Estimates, from a fitted model

Columns: ML-estimated melting point [kelvins]; ML-estimated mean atomic volume [Å³]; ML-estimated modulus of rigidity [GPa]
LaBi$_{0.85}$S$_{0.15}$ 1970 33.9 29.7
YPd$_{2}$ 1781 18.25 46.4
MgO$_{12}$Rb$_{2}$Si$_{5}$ (Ia$\bar{3}$d) 1449 13.95 43.1
SmCs3Cl6 1111 38.9 7.0
F$_{6}$IrSr 873 13.44 21.9
Ca$_{17}$Al$_{4}$ 949 36.0 13.0
Co$_{2}$Bi 1113 15.15 39.4
Bi1.3Sb0.7S3 953 24.8 18.2
DyHgI5 730 41.1 6.5
K$_{4}$EuPd$_{2}$I$_{2}$Br$_{12}$ 637 33.8 5.8
ScPd$_{2}$ 1734 16.46 49.1
Ni$_{0.4}$Rh$_{0.6}$ 1743 12.78 109
SrCoF$_{4}$ 1297 14.08 30.0
Y$_{0.47}$Zr$_{0.53}$ 1641 27.6 28.5
Dy26Ni8In9 1229 25.3 29.6
NbSnPd$_{2}$ 1632 16.61 35.0
K1.22Gd2Cu2.78Se5 1349 23.3 24.1
Ho$_{26}$Al$_{9}$Ru$_{8}$ 1284 23.8 33.6
CaZn 930 26.4 17.6
LiCSeO 614 15.85 10.7
LiMg$_{0.8}$Cd$_{0.2}$As 1400 20.0 37.4
TlH$_{3}$C$_{2}$O$_{3}$ 508 11.91 8.4
S$_{0.1}$Zn$_{0.9}$ 866 15.98 34.6
ClF 176 20.0 4.94
ScSb$_{2}$ 1350 24.2 36.6
CuSi (P6$_{3}$/mmc) 929 14.07 55
TaCr$_{2}$O$_{4}$ (C2/m) 1860 11.39 67
K$_{3}$Hf$_{2}$P$_{5}$S$_{18}$ 994 25.2 10.7
Ho$_{26}$Pd$_{8}$In$_{9}$ 1351 25.5 28.5
LaIn 1456 31.0 20.9
Mo$_{0.7}$Rh$_{0.3}$ 2015 14.91 94
CsCaI$_{3}$ (cesium calcium iodide) 925 44.7 6.7